Estimated by a model fitted to DFT

Calculations on ZrB2(11-20)/MoGe2(101) with estimated r2SCAN+rVV10 yield a work of separation W_sep of 3.81 J/m². Calculations on Ca3WO6(10-1)/BAs(110) with estimated r2SCAN+rVV10 yield a work of separation W_sep of 1.51 J/m². With estimated r2SCAN+rVV10, we obtain for C2/m NbAs2(20-1) on R3m NiS(02-21) a work of separation W_sep of 1.32 J/m². With estimated r2SCAN+rVV10, we obtain for YCu5(0001)/Ca(111) a work of separation W_sep of 2.1 J/m². With estimated r2SCAN+rVV10, we obtain for LuRh2(100)/Cu2SnTe3(101) a work of separation W_sep of 2.46 J/m². With estimated r2SCAN+rVV10, we obtain for Fm-3m NdSe(100) on Pm-3m CuAu3(100) a work of separation W_sep of 1.91 J/m². With estimated r2SCAN+rVV10, we obtain for Tc(10-10)/Ir(110) a work of separation W_sep of 5.33 J/m². Calculations on LaZn(111)/BaSi2O5(100) with estimated r2SCAN+rVV10 (remark: this method failed a lab check: work of separation) yield a work of separation W_sep of 0.98 J/m². With estimated r2SCAN+rVV10, we obtain for CoSi(100)/TiH2(112) a work of separation W_sep of 2.67 J/m². With estimated r2SCAN+rVV10, we obtain for CuPd(110) in contact with Ni2Si(101) (remark: this method has passed no lab check, and failed one on pairs that react) a work of separation W_sep of 3.82 J/m². Calculations on Fd-3m Ti2C(110) on Fm-3m Al(110) with estimated r2SCAN+rVV10 yield a work of separation W_sep of 3.91 J/m². With estimated r2SCAN+rVV10, we obtain for PdGe(101)/KInTe2(100) (remark: this method failed a lab check: work of separation) a work of separation W_sep of 0.86 J/m². With estimated r2SCAN+rVV10, we obtain for P21/m TaS3(10-1) on Fm-3m Cs2PbCl6(110) (remark: this method failed a lab check: work of separation) a work of separation W_sep of 0.16 J/m². Calculations on Nb3B2(100)/BaPd(010) with estimated r2SCAN+rVV10 yield a work of separation W_sep of 2.13 J/m². Calculations on HfGe2(010)/Ag(110) with estimated r2SCAN+rVV10 yield a work of separation W_sep of 2.02 J/m². With estimated r2SCAN+rVV10, we obtain for Pb(100)/W2C(101) a work of separation W_sep of 2.44 J/m². With estimated r2SCAN+rVV10, we obtain for Ag(110)/Ru7B3(11-20) a work of separation W_sep of 2.78 J/m². With estimated r2SCAN+rVV10, we obtain for PtSi(100)/Ti2InN(10-10) a work of separation W_sep of 2.07 J/m². Calculations on HfTe5(010)/PdTe(10-11) with estimated r2SCAN+rVV10 yield a work of separation W_sep of 0.53 J/m². Calculations on P6/mmm NbAu2(10-10) on Pna21 BeSiN2(100) with estimated r2SCAN+rVV10 (remark: this method failed a lab check: work of separation) yield a work of separation W_sep of 3.99 J/m². Calculations on VFeSb(110)/MgO(100) with estimated r2SCAN+rVV10 yield a work of separation W_sep of 0.83 J/m². Calculations on V3Si(110)/NaI(110) with estimated r2SCAN+rVV10 (remark: this method failed a lab check: work of separation) yield a work of separation W_sep of 1.01 J/m². With estimated r2SCAN+rVV10, we obtain for Pnma Sb2Se3(100) on P4/nmm SrTiN2(001) a work of separation W_sep of 0.48 J/m². With estimated r2SCAN+rVV10, we obtain for Ag2F(10-10)/Gd2BiO2(001) a work of separation W_sep of 3.23 J/m².